Estimated by a model fitted to DFT

At the ML-predicted r²SCAN+rVV10 level, tetragonal CdAs₂(100) covered by cubic CaO(100) shows a work of separation of 0.55 J/m^2.
At the ML-predicted r²SCAN+rVV10 level, CoAl(110) on WO3(−101) (monoclinic tungsten trioxide structure) (remark: this method failed a lab check: a work of adhesion's change between two substrates) shows a work of separation of 1.13 J/m^2.
At the ML-predicted r²SCAN+rVV10 level, fcc Pt(110) covered by FeB-type ZrGe(001) shows a work of separation of 4.22 J/m^2.
According to ML-predicted r²SCAN+rVV10, W₂C(101) covered by La(111) (remark: this method has passed no lab check, and failed one on pairs that react) has a work of separation of 3.24 J/m^2.
According to ML-predicted r²SCAN+rVV10, cubic GaN(100) covered by cubic ZnSe₂(100) has a work of separation of 2.69 J/m^2.
At the ML-predicted r²SCAN+rVV10 level, cubic Ca(100) covered by orthorhombic MoP₂(111) shows a work of separation of 2.1 J/m^2.
According to ML-predicted r²SCAN+rVV10, Fd-3m MgCu2(110) on Pm-3n Mo3Ge(110) has a work of separation of 4.76 J/m^2.
According to ML-predicted r²SCAN+rVV10, hexagonal Hf₃Al₃C₅(0001) covered by D03 LaMg₃(100) has a work of separation of 1.98 J/m^2.
According to ML-predicted r²SCAN+rVV10, tetragonal Mn₃Ga(001) covered by B2 TiTc(100) has a work of separation of 4.37 J/m^2.
According to ML-predicted r²SCAN+rVV10, rhombohedral Ga₂O₃(0001) covered by trigonal Ge₂Sb₂Te₅(0001) has a work of separation of 0.41 J/m^2.
According to ML-predicted r²SCAN+rVV10, fcc Pt(111) covered by tetragonal Hf₃Si₂(110) has a work of separation of 6.26 J/m^2.
At the ML-predicted r²SCAN+rVV10 level, I4/mcm CoSn2(110) on Fddd RuAl2(001) (remark: this method failed a lab check: work of separation) shows a work of separation of 2.35 J/m^2.
According to ML-predicted r²SCAN+rVV10, cubic TmMg(110) covered by cubic NbC(100) has a work of separation of 2.68 J/m^2.
According to ML-predicted r²SCAN+rVV10, cubic NbRuSb(110) covered by tetragonal Ba₂PbO₄(001) has a work of separation of 2.47 J/m^2.
According to ML-predicted r²SCAN+rVV10, hexagonal BaAg₅(11-21) covered by trigonal IrGe₄(0001) has a work of separation of 1.77 J/m^2.
At the ML-predicted r²SCAN+rVV10 level, monoclinic HfSe₃(001) covered by cubic LaPd₃(111) (remark: this method failed a lab check: work of separation) shows a work of separation of 1.43 J/m^2.
According to ML-predicted r²SCAN+rVV10, orthorhombic SrCaSn(100) covered by β-TeO₃(01-12) has a work of separation of 4.13 J/m^2.
At the ML-predicted r²SCAN+rVV10 level, hcp Os(0001) covered by cubic TiC(100) shows a work of separation of 3.86 J/m^2.
According to ML-predicted r²SCAN+rVV10, R-3m RbNdSe2(0001) on P63/mmc MoSe2(0001) has a work of separation of 0.29 J/m^2.
At the ML-predicted r²SCAN+rVV10 level, tetragonal KAlF₄(001) covered by orthorhombic GeAsSe(001) shows a work of separation of 0.13 J/m^2.
According to ML-predicted r²SCAN+rVV10, P63/mmc NiSb(10-11) on Fm-3m TaN(100) has a work of separation of 2.28 J/m^2.
According to ML-predicted r²SCAN+rVV10, hexagonal MgTe(10-10) covered by α-MoB(001) (remark: this method failed a lab check: work of separation) has a work of separation of 0.95 J/m^2.
According to ML-predicted r²SCAN+rVV10, Pm-3m Ti3AlC(110) on Fm-3m Al(111) has a work of separation of 3.59 J/m^2.
According to ML-predicted r²SCAN+rVV10, fcc Pt(110) covered by orthorhombic PtGe₂(010) has a work of separation of 3.5 J/m^2.